# Properties predicted by machine learning for known or invented materials (not simulated directly)

crystal; space group; system; functional; remark; result
IrNi on amorphous HfSiO4; -; -; ML-r2SCAN meta-GGA; a learned potential made the glass; unrelaxed work of separation 1.06 J/m²
rhombohedral W₃MgLaRbSe₁₂; R-3; -; ML-r²SCAN+rVV10; -; bulk modulus 24.0 GPa
cubic BiZnCu; F-43m; -; ML-HSE06 hybrid DFT; -; predicted band gap 0.00 eV
amorphous tin zinc tungsten gallium oxide (Sn₀.₅₃Zn₀.₂₈W₀.₁₃Ga₀.₀₆O₁.₈₂); -; -; ML-r²SCAN+rVV10; a learned potential made the glass; Young's modulus 106 GPa
ScHfIrPtSb2; Pmm2; -; ML-r²SCAN+rVV10; -; bulk modulus 148 GPa
tetragonal Ru₄LaP₄; P4/mmm; -; ML-r2SCAN meta-GGA; -; plasma frequency 3.49 eV
triclinic MoOSeCl₇; P-1; (1-11) slab, from the bulk band edges; ML-r²SCAN+U; -; ionization potential 7.18 eV
Si24OSe47; P1; -; ML-r2SCAN meta-GGA; -; shear modulus 8.4 GPa
orthorhombic Ag₃Cd₂Hg; Cmc2₁; -; ML-r2SCAN meta-GGA; -; bulk modulus 78 GPa
delafossite PtCoO₂(01-12) on top of orthorhombic InGaN₂(010) [wurtzite (10-10)]; -; -; ML-r²SCAN+rVV10 with HSE06 band edges; this method failed a lab check; electron barrier 0.26 eV
In₀.₃₇₅Al₀.₆₂₅As₀.₁₈₇₅P₀.₈₁₂₅/In₀.₃₁₂₅Al₀.₃₇₅Ga₀.₃₁₂₅As₀.₈₁₂₅P₀.₁₈₇₅ heterojunction, coherently strained to (001)-oriented GaAs; -; -; ML-HSE06+SOC; this method failed a lab check; hole barrier from the first layer into the second -0.52 eV
orthorhombic V₂BC; Cmcm; -; ML-r2SCAN meta-GGA; -; shear modulus 200 GPa
a-Sc₀.₇Mg₀.₃O₀.₈₂N₀.₃₅/4H-SiC; -; -; ML-r²SCAN with hybrid band edges; "a learned potential made the glass; this method failed a lab check"; electron barrier 0.08 eV
trigonal TiSrTeO₆; P312; -; ML-r2SCAN meta-GGA; -; static dielectric constant 12.7
YScO₃/Pb₀.₅Ca₀.₅SnO₃ heterojunction, coherently strained to (001)-oriented SrTiO₃; -; -; an ML model of a dielectric-dependent hybrid+SOC; this method failed a lab check; electron barrier from the first layer into the second -2.61 eV
interface between VB₂ and c-BN(001); -; -; ML-r²SCAN with HSE06 band edges; this method failed a lab check; electron barrier 2.84 eV
monoclinic Pt₃Pd₅Sn₂Ni₄Cu₂; Pm; -; ML-r2SCAN meta-GGA; -; plasma frequency 3.78 eV
trigonal WSeO; P3m1; -; ML-optB86b-vdW; -; formation energy -1.12 eV/atom
orthorhombic Cu₃In₃Zr₂Se₁₂O; Imma; -; ML-r2SCAN meta-GGA; without LO-TO splitting; highest zone-center phonon 413 cm-1
cubic InMnCo₂; Fm-3m; -; ML-r²SCAN, quasi-harmonic to first order; -; mean linear thermal expansion at 300 K by r2SCAN 14.8 10⁻⁶/K
orthorhombic AlNaRb₂P₂; Ibam; at 300 K; ML-r²SCAN+rVV10; -; isotopically pure lattice thermal conductivity 2.78 W/(m K)
amorphous zinc tin gallium oxide (Zn₀.₅₅Sn₀.₃₂Ga₀.₁₃O₁.₃₈₅); -; -; ML-r²SCAN+rVV10; a learned potential made the glass; density 6.01 g/cm³
cubic Co₃Y₃Sb₄; I-43d; W_Sb center; ML-HSE06 hybrid DFT; further charges may be stable; transition level above valence band (+1/0) 0.44 eV
NbHf2Ge; Cmcm; -; ML-r2SCAN meta-GGA; -; bulk modulus 147 GPa
trigonal Rh₁₂Pt₄RuNi₃Co₂₀; P3; -; ML-r2SCAN meta-GGA; -; plasma frequency 4.17 eV
TiCu2; I4/mmm; (112) surface; ML-r2SCAN meta-GGA; -; work function 3.81 eV
Pb(111)/LaScO₃(010); -; -; ML-r²SCAN+rVV10; this method failed a lab check; work of separation 1.01 J/m²
Mg4ZrN4; P-1; Nb on Zr's site; ML-r²SCAN with HSE06 band edges; further charges may be stable; transition level above valence band (+1/0) 2.40 eV
cubic Cs₂ZnFeC₆N₆; Fm-3m; -; ML-r2SCAN meta-GGA; -; hole mass 3.7 m_e
Ni2GaAsO6; Cmmm; -; ML-r2SCAN meta-GGA; -; formation energy -1.45 eV/atom
monoclinic Au₂IrSr₈; Cm; -; ML-r2SCAN meta-GGA; -; predicted band gap 0.00 eV
monoclinic GaHo₂Si; P2₁/m; (100) slab; ML-RPBE; -; adsorption energy of N by RPBE -0.85 eV